Approximate values: calculated results with some random noise added.

The double acceptor level (2−/−) above Ev for a Ti–vacancy defect pair (TiHf–VO) in zircon-type hafnium silicate, according to approximate DFT (r2SCAN), is about 3.99 eV.
We consider WSe2 on MoSSe, for which the approximate r²SCAN+rVV10 with HSE06 band edges conduction band lineup (WSe2 measured from MoSSe) is about 0.47 eV.
Turning to Cu diffusing interstitially in hexagonal boron nitride (+1 charge state) (remark: The lowest form's or the saddle's largest moves, in the smaller cell and then in HSE06, add up to over 0.8 Å, so HSE06's value is less sure), the approximate DFT (r2SCAN) migration barrier within the (0 0 1) plane amounts to 0.30 eV.
Our approximate hybrid DFT (HSE06) estimate of the pairing energy (energy cost of separating the pair) for neutral defects for a Mg–Si defect pair (MgZn–SiGa) in IGZO (P2/m, ordered mixed crystal) is about -0.39 eV.
For In dissolved in W at 750 K, approximate DFT (r2SCAN) gives the E_seg at the most stable site as about -1.64 eV.
Result for a Be–In defect pair (BeGa–InGa) in gallium nitride, approximate hybrid DFT (HSE06) level, acceptor level (−/0) above Ev: about 0.12 eV.
The approximate hybrid DFT (HSE06) data give the E_rel of an interstitial in bulk Ge vs. the main interface site for the Cu interstitial at the interface between Ge and the Si(110) substrate (1.59×10¹⁴ atoms/cm²) (remark: another sort of site lies lower) as about 0.28 eV.
The approximate DFT (r2SCAN) functional places the energy of the highest saddle point for an impurity jump for Sn migration by the vacancy mechanism in TiN (Fm-3m, rock-salt, on Ti's site, paired with a vacancy of Ti) at 2.5 eV.
We report the approximate r²SCAN+rVV10 with HSE06 band edges valence band lineup (MoSe2 measured from WSSe) for the WSSe/MoSe2 vdW heterojunction (remark: this method failed a lab check: barrier for holes) as -0.11 eV.
For reference, the approximate DFT (r2SCAN) energy of the highest saddle point for an impurity jump for the F–vacancy pair moving on the N sublattice in WC-type tantalum nitride is 1.0 eV.
When an Al–Zn defect pair (AlIn–ZnIn) in bixbyite indium oxide (Ia-3) is treated with approximate hybrid DFT (HSE06), the pairing energy (energy cost of separating the pair) for neutral defects is about 0.24 eV.
Evaluating the segregation energy normalised per defect for a Σ = 19 (116) boundary in molybdenum with one sulfur atom in each of interstices 1 and 3 with approximate DFT (r2SCAN) gives about -2.88 eV.
For the H interstitial at the interface between Ge and the Si(001) substrate (1.69×10¹⁴ atoms/cm²), the partitioning energy (bulk Ge minus bulk Si) expected from approximate DFT (r2SCAN) is about 0.2 eV.
Within the approximate r²SCAN+rVV10 approximation, the W_sep for Fm-3m Ni(110) on F-43m TmNiSb(110) (remark: this method failed a lab check: work of separation) takes the value 3.20 J m⁻².
The table lists the approximate DFT (r2SCAN) E_seg at the most stable site for Te dissolved in Ir at 450 K as -1.66 eV.
If approximate hybrid DFT (HSE06) is used for Si on Al's site next to a vacancy of As in zinc-blende AlAs (F-43m) (remark: Si_Al–v_As can rearrange into a lower defect), the resulting metastable donor level (0/+) above Ev is about 1.61 eV.
Note that the approximate DFT (r2SCAN) impurity segregation energy (interface minus bulk GaAs) for the Sn-on-Al or Sn-on-Ga substitutional defect at the interface of Al0.5Ga0.5As on (001) GaAs (0.78×10¹⁴ atoms/cm²) is 0.0 eV.
